* c-BN(001) covered by NiAs: ML-r²SCAN interface energy 4.6 J/m²
* CdZnTe$_2$(110) covered by LaPd$_5$: ML-r²SCAN interface energy -0.2 J/m²
* BeTe(110) covered by VCo$_2$Ga: ML-r²SCAN interface energy 1.7 J/m²
* ZnS(001) covered by Co$_2$Si: ML-r²SCAN interface energy 1.7 J/m²
* IrO2 on ZnO(0001): ML-r²SCAN interface energy 1.2 J/m²
* YSe on InAs(001): ML-r²SCAN interface energy -0.1 J/m²
* SiGe(110) covered by CoSi: ML-r²SCAN interface energy 1.7 J/m²
* InAlAs$_2$(001) covered by ScH$_2$: ML-r²SCAN interface energy 0.1 J/m²
* β-Ga$_2$O$_3$(010) covered by Ta$_2$Co: ML-r²SCAN interface energy 0.5 J/m²
* ErAs on β-Ga2O3(100): ML-r²SCAN interface energy -2.4 J/m²
* Ga$_2$AsSb(001) covered by CaGe$_2$: ML-r²SCAN interface energy -0.2 J/m²
* In$_2$AsP(001) covered by Ti$_2$N: ML-r²SCAN interface energy 0.5 J/m²
* 4H-SiC(000-1) covered by PdGa: ML-r²SCAN interface energy 1.8 J/m²
* diamond(001) covered by CaAl$_2$: ML-r²SCAN interface energy 3.8 J/m²
* InAlAs$_2$(110) covered by SrSi: ML-r²SCAN interface energy -0.5 J/m²
* AlAs(001) covered by NbAu$_2$: ML-r²SCAN interface energy 1.1 J/m²
* NbH2 on GaAs(110): ML-r²SCAN interface energy 1.1 J/m²
* AlGaN$_2$(0001) covered by ZrAl$_3$: ML-r²SCAN interface energy 0.8 J/m²
* BP(110) covered by Er$_5$Si$_3$: ML-r²SCAN interface energy 0.4 J/m²
* 6H-SiC(000-1) covered by RhGa: ML-r²SCAN interface energy 1.5 J/m²
* ZnO(0001) covered by ZrSi$_2$: ML-r²SCAN interface energy -3.0 J/m²
* InAlAs$_2$(001) covered by ZrNi: ML-r²SCAN interface energy -0.1 J/m²
* diamond(111) covered by TiSi: ML-r²SCAN interface energy 2.9 J/m²
* GaAs(110) covered by Nb: ML-r²SCAN interface energy 0.2 J/m²
* ZnTe(001) covered by PtBi$_2$: ML-r²SCAN interface energy 0.7 J/m²
* Si(001) covered by VIr, with Bi segregated at the interface: ML-r²SCAN interface energy 0.8 J/m²
* InAs(001) covered by PtCoO$_2$: ML-r²SCAN interface energy -1.6 J/m²
* In$_2$AsP(110) covered by Lu$_5$Si$_3$: ML-r²SCAN interface energy -0.8 J/m²
* ZnO(0001) covered by MnSi: ML-r²SCAN interface energy 1.5 J/m²
* 3C-SiC(110) covered by CaSi: ML-r²SCAN interface energy 2.0 J/m²
* ZnTe(001) covered by La$_3$Sn$_7$: ML-r²SCAN interface energy -0.4 J/m²
* ZrNi on CdTe(110): ML-r²SCAN interface energy 0.3 J/m²